Output of a DFT surrogate for possibly hypothetical materials:

AgTa0.25Nb0.75O3/Sr0.5Pb0.5Hf0.5Ge0.5O3 on KTaO3(001) was studied in an ML model of a dielectric-dependent hybrid with spin–orbit coupling (remark: this method failed a lab check), where its E_c(Sr0.5Pb0.5Hf0.5Ge0.5O3) - E_c(AgTa0.25Nb0.75O3) equals 1.88 eV.
Ba0.5Pb0.5HfO3/Ba0.5Pb0.5ZrO3 on LaInO3(001) was studied in an ML model of a dielectric-dependent hybrid with spin–orbit coupling (remark: this method failed a lab check), where its E_c(Ba0.5Pb0.5ZrO3) - E_c(Ba0.5Pb0.5HfO3) equals 0.02 eV.
the PbSnO3/SrxPb1−xTiO3 (x = 0.5) heterojunction grown on K0.5Ag0.5NbO3(001) was studied in an ML model of a dielectric-dependent hybrid with spin–orbit coupling (remark: this method failed a lab check), where its E_c(Sr0.5Pb0.5TiO3) - E_c(PbSnO3) equals -0.10 eV.
Within an ML model of a dielectric-dependent hybrid with spin–orbit coupling, β-Al1.25In0.25Ga0.5O3/β-Al1.5Ga0.5O3 on β-Al0.5Ga1.5O3(−201) (remark: this method failed a lab check) is found to have an E_c(β-Al1.5Ga0.5O3) - E_c(β-Al1.25In0.25Ga0.5O3) of 0.46 eV.
Within an ML model of a dielectric-dependent hybrid with spin–orbit coupling, β-AlGaO3/β-Al1.5In0.5O3 on β-Ga2O3(010) (remark: this method failed a lab check) is found to have an E_c(β-Al1.5In0.5O3) - E_c(β-AlGaO3) of -0.29 eV.
Within an ML model of a dielectric-dependent hybrid with spin–orbit coupling, the BaZrO3/SrxPb1−xZrO3 (x = 0.5) heterojunction grown on SrZrO3(001) (remark: this method failed a lab check) is found to have an E_c(Sr0.5Pb0.5ZrO3) - E_c(BaZrO3) of 0.18 eV.
Within an ML model of a dielectric-dependent hybrid with spin–orbit coupling, SrSnO3/AgTaO3 on KTaO3(001) (remark: this method failed a lab check) is found to have an E_c(AgTaO3) - E_c(SrSnO3) of -0.11 eV.
Within an ML model of a dielectric-dependent hybrid with spin–orbit coupling, the YScO3/KxNa1−xTaO3 (x = 0.5) heterojunction grown on NaTa0.25Nb0.75O3(001) (remark: this method failed a lab check) is found to have an E_c(K0.5Na0.5TaO3) - E_c(YScO3) of -2.98 eV.